At the ML-r²SCAN with HSE06 band edges level, V3Pd on 4H-SiC(0001) (remark: this method failed a lab check) shows an electron barrier of 1.0 eV.